Surrogate-model predictions

compound; space group; system; method; result
wurtzite AlN; -; V_Al-C_i complex; ML-estimated HSE06; binding energy (attraction positive) for v_Al(-2) + C_i(0) → v_Al–C_i(-2) 3.77 eV
zinc-blende GaAs; -; Cl on As's site next to interstitial Cl; estimated HSE06; binding energy for all-neutral constituents 1.51 eV
bixbyite Sc2O3; -; Si at a site normally held by Sc directly beside La on the Sc sublattice; ML-estimated HSE06; binding energy with the Fermi level at the conduction band's bottom 0.5 eV
hafnon, HfSiO4; -; vacancy on the O sublattice immediately neighbouring substitutional Ba on the Hf site; ML-HSE06; binding energy (positive if they attract) (Ba_Hf(0) + v_O(+2) → Ba_Hf–v_O(+2)) 1.82 eV
Hf0.5Zr0.5O2 in hafnia's polar orthorhombic form, with Hf and Zr in alternate (001) planes; -; lanthanum at a hafnium site next to interstitial chromium; ML-estimated HSE06; binding energy for all-neutral constituents 3.5 eV
monoclinic HfO2; -; Al at a Hf site next to Na on the Hf site; ML-estimated HSE06; binding energy for E_F pinned at the conduction band's bottom -0.1 eV
rutile SnO2; P42/mnm; Ge on Sn's site next to interstitial Cu; ML-HSE06; binding energy (positive if they attract) (Ge_Sn(0) + Cu_i(+1) → Ge_Sn–Cu_i(+1)) 0.35 eV
tetragonal SrTiO3; -; Fe atom occupying a Sr site next to a Ta_Sr substitution; ML-HSE06; reaction energy gain for Fe_Sr(-1) + Ta_Sr(+2) → Fe_Sr–Ta_Sr(+1) 0.25 eV
zinc-blende CdTe; -; nearest-neighbor pair of an O atom at an interstitial site and I at a Te site; ML-estimated HSE06; binding energy for E_F pinned at mid-gap 0.18 eV
β-Ga2O3; C2/m; single Hf atom replacing Ga immediately neighbouring substitutional As on the O site; estimated HSE06; binding energy of the neutral pair 1.75 eV
silicon; -; C interstitial beside a Mg atom occupying a Si site; surrogate HSE06; neutral binding energy 2.05 eV
low quartz (SiO2); -; Li at an interstitial site and an empty O lattice site on neighbouring sites; surrogate HSE06; binding energy (positive if they attract) (v_O(0) + Li_i(0) → v_O–Li_i(0)) 1.42 eV
θ-Al2O3; C2/m; Ga_Al substitutional defect next to one Cl atom in place of a host O atom; surrogate HSE06; complex binding energy for total charge -1 0.83 eV
cubic Y2O3; Ia-3; nearest-neighbor pair of Sb on the Y site and As substituting for O; ML-HSE06; neutral-state association energy 1.56 eV
4H-SiC; P63mc; N-on-C substitution with one S atom in place of a host Si atom as its nearest neighbour; estimated HSE06; binding energy of the complex formed via N_C(+1) + S_Si(+1) → N_C–S_Si(+2) -0.06 eV
2H-WS2; P63/mmc; complex of a vacant W site and a Cl_i interstitial; estimated HSE06; binding energy for E_F pinned at mid-gap 2.56 eV
diamond-cubic Ge; -; H_i interstitial beside interstitial copper; ML-estimated HSE06; binding energy of the neutral pair 1.52 eV
zinc-blende InP; -; single As atom replacing P next to B substituting for In; ML-predicted HSE06; energy lowering upon pairing, As_P(0) + B_In(0) → As_P–B_In(0) 0.16 eV
bixbyite In2O3; -; one As atom in place of a host In atom adjacent to Mo at a site normally held by In; ML-predicted HSE06; energy lowering upon pairing, As_In(+2) + Mo_In(+1) → As_In–Mo_In(+3) -0.02 eV
CaF2; Fm-3m; Ca_i defect in the first coordination shell of one P atom in place of a host Ca atom; surrogate HSE06; fixed-charge binding energy (q = -1) 3.94 eV
C; Fd-3m; one Bi atom in place of a host C atom with an interstitial C atom as its nearest neighbour; estimated HSE06; binding energy (positive if they attract) (Bi_C(-1) + C_i(-1) → Bi_C–C_i(-2)) 2.92 eV
rhombohedral LaAlO3; -; Co interstitial beside F on the O site; ML-predicted HSE06; binding energy (Fermi level at the conduction band's bottom) 0.49 eV
wurtzite GaN; P63mc; C occupying one N site and a single Cl atom replacing N side by side; surrogate HSE06; energy lowering upon pairing, C_N(-1) + Cl_N(+2) → C_N–Cl_N(+1) 1 eV
hexagonal La2O3; P-3m1; nearest-neighbour configuration of one B atom in place of a host La atom and one Na atom in place of a host La atom; surrogate HSE06; neutral complex dissociation energy 0.76 eV